Neural-network predictions for known or invented materials (not first-principles results):

Within ML-HSE06, the (011) face of SrGeOSe2 (P2_12_12_1, #19) (from the bulk band edges) is found to have an ionization potential (IP) of 5.85 eV.
Within ML-r2SCAN+rVV10, the (111) face of ScNbO4 (Pnc2, #30) (from the bulk band edges) is found to have an ionization potential (IP) of 7.60 eV.
Within ML-HSE06, the (01-1) surface of C9H20LiN3O2S (P-1) (from the bulk band edges) is found to have an ionization potential (IP) of 5.47 eV.
The (001) surface of SrZn2O4 (I41/a) (from the bulk band edges) was studied in ML-r²SCAN, where its ionization potential (IP) equals 4.87 eV.
The (021) face of TlY2CuSe4 (Cmcm, #63) (from the bulk band edges) was studied in ML-r2SCAN+rVV10, where its ionization potential (IP) equals 4.85 eV.
Within ML-HSE06, the (11-1) face of BaSn2O6 (C2/m, #12) (from the bulk band edges) is found to have an ionization potential (IP) of 7.40 eV.
The (10-14) face of Mg2UMoO6 (R3, #146) (from the bulk band edges) was studied in ML-HSE06, where its ionization potential (IP) equals 5.37 eV.
The (100) face of AsS2 (P2_1, #4) (from the bulk band edges) was studied in ML-r2SCAN+rVV10, where its ionization potential (IP) equals 5.66 eV.
The (10-10) face of Zn2InGaO5 (P6_3/mmc, #194) (from the bulk band edges) was studied in ML-HSE06, where its ionization potential (IP) equals 7.23 eV.
Within ML-r2SCAN+U, the (110) surface of RbMnAs2O7 (P21/c) (from the bulk band edges) is found to have an ionization potential (IP) of 6.22 eV.
Within ML-HSE06, the (100) surface of YNaTe2 (P-421m) (from the bulk band edges) is found to have an ionization potential (IP) of 5.84 eV.
The (001) face of Sr5Sc6O14 (P2_1/c, #14) (from the bulk band edges) was studied in ML-HSE06, where its ionization potential (IP) equals 5.32 eV.
The (001) face of ZnGa2SiSb4 (I-42m, #121) (from the bulk band edges) was studied in ML-r2SCAN+rVV10, where its ionization potential (IP) equals 4.51 eV.
The (011) face of YAl3O6 (Ibam, #72) (from the bulk band edges) was studied in ML-r²SCAN, where its ionization potential (IP) equals 7.47 eV.
The (101) face of CsPbMoF6 (Imma, #74) (from the bulk band edges) was studied in ML-HSE06, where its ionization potential (IP) equals 5.02 eV.
Within ML-r2SCAN+rVV10, the (001) face of Rb2Al2Sb4Te3As (Pbca, #61) (from the bulk band edges) is found to have an ionization potential (IP) of 3.85 eV.
The (2-1-12) face of YTiSbO6 (P312, #149) (from the bulk band edges) was studied in ML-r²SCAN, where its ionization potential (IP) equals 7.70 eV.
The (111) face of C18H18OSi (P2_1, #4) (from the bulk band edges) was studied in ML-HSE06, where its ionization potential (IP) equals 5.91 eV.
Within ML-r2SCAN+U, the (110) face of Ca3V2Ag3PO12 (C2, #5) (from the bulk band edges) is found to have an ionization potential (IP) of 5.48 eV.
Within ML-r2SCAN+U, the (010) face of La4Ti5V4O22 (C2/m, #12) (from the bulk band edges) is found to have an ionization potential (IP) of 4.43 eV.
The (010) face of SrZn2S3 (Cmc2_1, #36) (from the bulk band edges) was studied in ML-HSE06, where its ionization potential (IP) equals 5.80 eV.
The (11-20) face of Ba3MgO4 (R-3c, #167) (from the bulk band edges) was studied in ML-r2SCAN+U, where its ionization potential (IP) equals 2.97 eV.
Within ML-HSE06, the (-113) face of Sr4ZrN4 (P-1, #2) (from the bulk band edges) is found to have an ionization potential (IP) of 2.40 eV.
Within ML-HSE06, the (0001) surface of Y2Te2S (R-3m) (from the bulk band edges) is found to have an ionization potential (IP) of 6.13 eV.
The (110) face of Co9O10 (P-1, #2) (from the bulk band edges) was studied in ML-r2SCAN+U, where its ionization potential (IP) equals 5.06 eV.
The (001) face of K3Cu2Cl7 (Ccce, #68) (from the bulk band edges) was studied in ML-HSE06, where its ionization potential (IP) equals 7.70 eV.
Within ML-HSE06, the (10-14) surface of N2Se2Te (R-3m) (from the bulk band edges) is found to have an ionization potential (IP) of 5.21 eV.
Within ML-HSE06, the (201) face of MgZrF6 (P4/nmm, #129) (from the bulk band edges) is found to have an ionization potential (IP) of 11.73 eV.
The (11-20) face of Sr2BiRuO6 (R-3, #148) (from the bulk band edges) was studied in ML-HSE06, where its ionization potential (IP) equals 5.66 eV.
Within ML-r²SCAN, the (10-11) face of ordered AgGa0.5Al0.5O2 (P-3m1, #164) (from the bulk band edges) is found to have an ionization potential (IP) of 4.94 eV.
The (100) surface of Ge3MoO8 (C2/m) (from the bulk band edges) was studied in ML-r2SCAN+U, where its ionization potential (IP) equals 7.14 eV.
Within ML-HSE06, the (311) face of ZrGaCoSbAs (F-43m, #216) (from the bulk band edges) is found to have an ionization potential (IP) of 4.46 eV.